Machine-learning estimates, not calculations

Within estimated HSE06 hybrid DFT, Be on Si's site next to Mg on Si's site in α-quartz SiO2 (P3221) (remark: shallow levels aren't counted) is found to have a transition level ε(-2/-3) measured from the VBM of 4.67 eV. The O_N–Na_Ga center in wurtzite GaN was studied in ML-predicted HSE06 hybrid DFT (remark: shallow levels aren't counted), where its acceptor ionization energy (0/-1) equals 0.69 eV. Re on Al's site next to Re on La's site in rhombohedral LaAlO3 (R-3c) was studied in ML-estimated HSE06 hybrid DFT (remark: shallow levels aren't counted), where its transition level ε(+3/+2) measured from the VBM equals 2.78 eV. The Mn_i–C_i center in bixbyite Y2O3 was studied in estimated HSE06 hybrid DFT (remark: shallow levels aren't counted), where its transition level ε(+6/+5) measured from the VBM equals 1.59 eV. The Ga_C–As_Si center in 4H-SiC was studied in ML-predicted HSE06 hybrid DFT (remark: shallow levels aren't counted), where its transition level ε(+2/+1) measured from the VBM equals 0.12 eV. The N_O–C_Zr center in baddeleyite (ZrO2) was studied in estimated HSE06 hybrid DFT (remark: shallow levels aren't counted), where its transition level ε(-1/-3) measured from the VBM equals 4.43 eV. Within estimated HSE06 hybrid DFT, the Mg_Al–Fe_Al center in sapphire (Al2O3) (remark: shallow levels aren't counted) is found to have a transition level ε(-1/-2) measured from the VBM of 4.77 eV. Cd on Al's site next to Ga on Al's site in wurtzite AlN (P63mc) was studied in ML-estimated HSE06 hybrid DFT (remark: shallow levels aren't counted), where its acceptor ionization energy (0/-1) equals 0.96 eV. Within ML-predicted HSE06 hybrid DFT, the Be_Mg–As_Mg center in periclase (MgO) (remark: shallow levels aren't counted) is found to have a transition level ε(+3/+2) measured from the VBM of 2.19 eV. Within surrogate HSE06 hybrid DFT, the Si_Sb–Ca_Ga center in GaSb-I (remark: shallow levels aren't counted) is found to have a transition level ε(-1/-2) measured from the VBM of 0.26 eV. Within ML-estimated HSE06 hybrid DFT, Ga on Mo's site next to Zr on Mo's site in 2H-MoS2 (P63/mmc) (remark: shallow levels aren't counted) is found to have a transition level ε(-1/-2) measured from the VBM of 0.21 eV. Within ML-estimated HSE06 hybrid DFT, the Re_Si–C_Si center in β-Si3N4 (remark: shallow levels aren't counted) is found to have an acceptor ionization energy (0/-1) of 3.61 eV.